Estimated by a model fitted to DFT

| Compound | Space group | Case | Theory | Result |
|---|---|---|---|---|
| α-Al2O3 | R-3c | first-neighbour pair formed by a single Ti atom replacing Al and S occupying one O site | ML-HSE06 | complex binding energy for total charge +3 -0.5 eV |
| monoclinic ZrO2 | P21/c | nearest-neighbor pair of a Mn_Zr substitution and substitutional K on the Zr sublattice | surrogate HSE06 | energy lowering upon pairing, K_Zr(-1) + Mn_Zr(0) → K_Zr–Mn_Zr(-1) 0.99 eV |
| hexagonal GaN | - | Hf substituting for Ga paired with a vacancy on the Ga site | surrogate HSE06 | association energy for Hf_Ga(+1) + v_Ga(-3) → Hf_Ga–v_Ga(-2) 1.88 eV |
| monoclinic HfO2 | - | complex of a Sc_Hf substitution and tantalum in place of one hafnium atom | estimated HSE06 | binding energy (Fermi level at the conduction band's bottom) -0.15 eV |